According to ML-r²SCAN, MnTcGe<sub>2</sub> (P2<sub>1</sub>/m, No. 11) has a second-order elastic constant C<sub>44</sub> of 80 GPa.

At the ML-r²SCAN level, LaRuF<sub>6</sub> (R-3, No. 148) shows a second-order elastic constant C<sub>44</sub> of 29 GPa.

At the ML-r²SCAN level, Sr<sub>8</sub>CoZr<sub>2</sub>N<sub>8</sub> (Immm, No. 71) shows a second-order elastic constant C<sub>44</sub> of 31 GPa.

At the ML-r²SCAN+rVV10 level, Ge<sub>2</sub>Te<sub>3</sub> (P-3m1, No. 164) shows a second-order elastic constant C<sub>44</sub> of 6 GPa.

At the ML-r²SCAN level, Th<sub>3</sub>Ru<sub>2</sub>Al<sub>4</sub> (P-6, No. 174) shows a second-order elastic constant C<sub>44</sub> of 59 GPa.

According to ML-r²SCAN, BaCo<sub>2</sub>Mn<sub>3</sub>Al<sub>6</sub> (P6/mmm, No. 191) has a second-order elastic constant C<sub>44</sub> of 60 GPa.

At the ML-r²SCAN+rVV10 level, C16H8Cl2N2O2Se2 (P-1) shows a second-order elastic constant C<sub>44</sub> of 9 GPa.

At the ML-r²SCAN+rVV10 level, TlAl<sub>5</sub>S<sub>6</sub> (P2<sub>1</sub>/m, No. 11) shows a second-order elastic constant C<sub>44</sub> of 14 GPa.